Learned estimates of DFT results (not first-principles results).

Calculations on YScTe3Se in P-1, no. 2 with ML-r2SCAN+D4 yield an isotopically pure average lattice thermal conductivity at room temperature (r2SCAN, BTE) of 1.0 W m-1 K-1.
Calculations on Cs4Hg3Sr3Si2Se12 in C2/c (temperature: 300) with ML-r²SCAN yield an isotopically pure average lattice thermal conductivity at room temperature (r2SCAN, BTE) of 0.31 W m-1 K-1.
Calculations on Sr4GeSb4 in P1, no. 1 (temp. 300 K) with ML-r2SCAN+rVV10 yield a lattice thermal conductivity without isotope scattering of 1.2 W m-1 K-1.
Calculations on sodium niobium molybdenum sulfide (NaNbMo2S6) in P-3, no. 147 with ML-r2SCAN+rVV10 yield an isotopically pure average lattice thermal conductivity at room temperature (r2SCAN, BTE) of 7 W m-1 K-1.